Estimates for ideal, clean interfaces

We ran ML-predicted r2SCAN+rVV10 on TiAlN2(001) [rock salt (100)] on MgGeP2(001) (remark: this method failed a lab check: work of separation) and found that its work of separation is 1.77 J/m². We ran ML-predicted r2SCAN+rVV10 on Nb3Sn(100) on Pd3S(001) and found that its work of separation is 3.86 J/m².